Predictions of a model fitted to DFT for known or invented materials.

Q: What does ML-r2SCAN+rVV10 give for glassy Zr–B–O–N (24.6 at.% Zr, 15.7 at.% B, 33.4 at.% O and 26.3 at.% N) (remark: a learned potential made the glass)?
A: The mass density ρm is 4.63 g/cm3.

Task: estimate the ML-r2SCAN+rVV10 result for glassy Ge–In–Ti–Sn–O (26.7 at.% Ge, 3 at.% In, 2.7 at.% Ti, 1.4 at.% Sn and 66.2 at.% O) (remark: a learned potential made the glass).
Answer: mass density ρm 4.06 g/cm3

Q: What does ML-r2SCAN+rVV10 give for amorphous As46Se35S19 (remark: a learned potential made the glass)?
A: The mass density ρm is 4.05 g/cm3.

Task: estimate the ML-DFT (r2SCAN) result for melt-quenched amorphous FeTiSiP (atomic ratio Fe:Ti:Si:P = 66:10:10:14) (remark: a learned potential made the glass).
Answer: mass density ρm 6.59 g/cm3